Neural-network predictions for known or invented materials

With ML-r²SCAN+rVV10, we obtain for Cu3Se2 [P21/m] a bulk modulus B_0 of 60 GPa. With ML-HSE06, we obtain for In6CoNiAs3O21 [P42/mnm] a predicted energy gap of 1.60 eV. Calculations on cubic TaC(100) deposited on rhombohedral InF3(10-14) with ML-r²SCAN+rVV10 with HSE06 band edges (remark: this method failed a lab check) yield an n-type SBH of 0.70 eV. Calculations on melt-quenched amorphous phosphorus zinc indium oxide (P0.73Zn0.15In0.12O2.155) with ML-r²SCAN+rVV10 (remark: a learned potential made the glass) yield a Young's modulus of 55 GPa. Calculations on N and Sn on each other's sites in Sn3N4 (tritin tetranitride) [P63/m] (charge: 0) with ML-r²SCAN yield a formation energy of a close antisite pair of 6.61 eV. Calculations on C replacing O (C_O) in ZnGa3ON3 [P1] with ML-HSE06 (remark: further charges may be stable) yield a (0/-1) CTL above the VBM of 1.13 eV. Calculations on MoSSe monolayer (S side down) supported on Au(100) with ML-r²SCAN+rVV10 with HSE06 band edges (remark: this method failed a lab check) yield an n-type SBH of 0.51 eV. With an ML model of the study of adsorption in HSE06 (starting from r²SCAN's structures), we obtain for the (001) surface of Rb2SnTe3 [P-1] an energy of carbon adsorption with the Heyd–Scuseria–Ernzerhof (HSE06) functional of 4.80 eV. Calculations on Zr3Ru2Pb2 [I4/mmm] with ML-r²SCAN yield a bulk modulus B_0 of 63 GPa. Calculations on the SiGe (Ge content 6.25%)–SiGe (Ge content 18.75%) heterointerface, coherently strained to (001)-oriented Si0.5Ge0.5 with ML-HSE06 + spin-orbit coupling (remark: this method failed a lab check) yield a VBM of Si0.9375Ge0.0625 relative to Si0.8125Ge0.1875 of -0.06 eV. Calculations on amorphous Ga55Se45 with ML-r²SCAN+D3 (remark: a learned potential made the glass) yield a formation energy E_f of -0.54 eV/atom. With ML-PBEsol, we obtain for CuPt3Rh4 [Cmcm] a ρ(300 K) of 20.7 μΩ cm.